Estimated by a model fitted to DFT

4H-SiC in P63mc, Cl on Si's site next to a vacancy of C by surrogate hybrid DFT (HSE06) (remark: shallow levels aren't counted) -> (-1/0) level relative to the valence band maximum 2.46 eV